Estimates from a network trained on simulations for materials that may not exist (not first-principles results).

Compound	Symmetry	System	Method	Remark	Change in net magnetic moment per vacancy [Bohr magnetons]
cubic BaGaPd	No. 198	neutral vacancy on the Ga sublattice	ML-DFT (r2SCAN)	-	-0.001
rhombohedral BiCd2NbO6	No. 160	neutral vacancy on the O sublattice	ML-DFT (r2SCAN)	-	-0.001
HfTi3N4	Pm-3m	neutral N vacancy	ML-DFT (r2SCAN)	-	-0.001
monoclinic O14Pd2Pr3ScSn2	No. 12	neutral vacancy on the O sublattice	ML-DFT (r2SCAN)	4f moments left out	-0.001
AlSbO4	P21/c	neutral O vacancy	ML-DFT (r2SCAN)	-	0.003
tetragonal CNZr4	No. 109	neutral vacancy on the N sublattice	ML-DFT (r2SCAN)	-	0.000
orthorhombic CrMg3N3	No. 63	neutral vacancy on the N sublattice	ML-DFT (r2SCAN)	-	0.939
La2Pd12Ir7	P-6	neutral Ir vacancy	ML-DFT (r2SCAN)	-	0.009
Sr2YCo2O7	I4/mmm	neutral O vacancy	ML-DFT (r2SCAN)	-	0.553
trigonal BiO3Tl2	No. 164	neutral vacancy on the O sublattice	ML-r2SCAN+U	-	-0.002
monoclinic AsCsSe3	No. 4	neutral vacancy on the As sublattice	ML-r2SCAN+rVV10	-	0.990
trigonal Mg12Te19Zn7	No. 154	neutral vacancy on the Te sublattice	ML-r2SCAN+rVV10	-	-0.001
monoclinic PuH2CP2O6	No. 12	neutral vacancy on the O sublattice	ML-DFT (r2SCAN)	-	0.043
tetragonal Ga2SiTe	No. 122	neutral vacancy on the Si sublattice	ML-r2SCAN+rVV10	-	-0.004
tetragonal BaIn6Pt	No. 123	neutral vacancy on the Ba sublattice	ML-DFT (r2SCAN)	-	0.001
tetragonal B2Ge2O7	No. 92	neutral vacancy on the O sublattice	ML-DFT (r2SCAN)	-	-0.005